Estimated by a model fitted to DFT

Q: What does estimated HSE06 give for the P_Hf-Hf_i pair in HfO2 (Pca21) (remark: shallow levels aren't counted)?
A: The ε(-3/-4) measured down from the conduction band edge is 0.36 eV.